A fitted model's guesses for materials that may not exist (not simulated directly):

## LaTaCuSi [#217]
ML-r²SCAN results
ε_2 at 0.5 eV excluding the intraband (Drude) term: 45